Surrogate-model predictions for known or invented materials (not calculations).

[ML-r2SCAN] tetragonal Rh18Pt12Cu11Cr3V4 (I4/mmm, #139): estimated bandgap energy = 0.00 eV